Surrogate-model predictions

1. Pt(110)/NbRh3(100) junction: estimated r²SCAN+rVV10 work of interfacial separation 5.67 J/m^2
2. Pt3Te4(0001)/TaTe4(100) junction: estimated r²SCAN+rVV10 work of interfacial separation 0.36 J/m^2
3. OsP2(010)/GaAsO4(01-12) junction: estimated r²SCAN+rVV10 work of interfacial separation 1.09 J/m^2
4. CaZn2P2(0001)/MgCl2(0001) junction: estimated r²SCAN+rVV10 work of interfacial separation 0.19 J/m^2